Estimates, from a fitted model

Update: Li14.778Ni1.642Si4 ML-estimated resistivity is 48.2 μΩ·cm. Update: Co4K ML-estimated resistivity is 15.2 μΩ·cm. Update: Co2Rb0.25Cs0.75S2 ML-estimated resistivity is 599 μΩ·cm.